Output of a DFT surrogate for real and hypothetical materials (not simulated directly)

Task: estimate the ML-RPBE result for a (11-20) slab of MnRh8Zn3 [R3m, #160].
Answer: adsorption energy of CO by RPBE -1.87 eV

Q: What does ML-r2SCAN give for B3Co18Hf5Si3 [P6_3/mcm, #193]?
A: The formation energy is -0.41 eV per atom.

Q: What does ML-r2SCAN with HSE06 band edges give for ScH2 on N-terminated diamond(001) (remark: this method failed a lab check)?
A: The electron barrier is 3.48 eV.

Q: What does ML-PBEsol give for Ga3N5Sr3 [C2/c, #15]?
A: The shear modulus is 48.1 GPa.